Within ML-DFT (r2SCAN), Rh₅V₂Zr₅ in C2/m, monoclinic is found to have a width of the hyperbolic frequency range of 0.000 eV.
BaYPd2In4 in Amm2 was studied in ML-DFT (r2SCAN), where its width of the hyperbolic frequency range equals 0.000 eV.
Ni₈Te in I4/mmm, tetragonal was studied in ML-DFT (r2SCAN), where its width of the hyperbolic frequency range equals 0.000 eV.
Within ML-DFT (r2SCAN), Ca₂PtSi in Amm2, orthorhombic is found to have a width of the hyperbolic frequency range of 0.237 eV.
Within ML-DFT (r2SCAN), Bi₃Cu₃InRhRu₄ in Imma, orthorhombic is found to have a width of the hyperbolic frequency range of 0.000 eV.
Within ML-r2SCAN+rVV10, SrTa2Mg2 in I4/mmm is found to have a width of the hyperbolic frequency range of 0.000 eV.
Within ML-DFT (r2SCAN), AgGa₄Ir₃La₂ in P-4m2, tetragonal is found to have a width of the hyperbolic frequency range of 0.000 eV.
Within ML-DFT (r2SCAN), Ba₅Mg₄Sr₆Zn in P4/mmm, tetragonal is found to have a width of the hyperbolic frequency range of 0.000 eV.
Within ML-r2SCAN+rVV10, BiCaSr in I4/mmm, tetragonal is found to have a width of the hyperbolic frequency range of 0.000 eV.
AgCu₆Pd₃Sc₂₄Zn₂ in Immm, orthorhombic was studied in ML-DFT (r2SCAN), where its width of the hyperbolic frequency range equals 0.000 eV.
CrIrSn in Amm2, orthorhombic was studied in ML-DFT (r2SCAN), where its width of the hyperbolic frequency range equals 0.000 eV.
AlCrSi in I4₁22, tetragonal was studied in ML-DFT (r2SCAN), where its width of the hyperbolic frequency range equals 0.000 eV.
Within ML-DFT (r2SCAN), Ag₄Ga₃La₂Pd in Pm, monoclinic is found to have a width of the hyperbolic frequency range of 0.000 eV.
Ca3LaZn4 in P4/mmm was studied in ML-DFT (r2SCAN), where its width of the hyperbolic frequency range equals 0.000 eV.
Within ML-DFT (r2SCAN), CoCu₂SbSn in P4/nmm, tetragonal is found to have a width of the hyperbolic frequency range of 0.000 eV.
Within ML-DFT (r2SCAN), Co₂Cu₇La₇Mg₁₅Mn in Cmc2₁, orthorhombic is found to have a width of the hyperbolic frequency range of 0.000 eV.